Estimated by a model fitted to DFT

* Au(100)/SrMg(100): ML-r2SCAN+rVV10 work of separation 3.11 J/m²
* PtSn(10-10)/YMg(100): ML-r2SCAN+rVV10 work of separation 2.72 J/m²
* Pm-3m LaPb3(100) on Pm-3m LaCd(100): ML-r2SCAN+rVV10 work of separation 1.93 J/m²
* Fm-3m TiN(100) on I4/mmm Pa(101): ML-r2SCAN+rVV10 work of separation 3.13 J/m²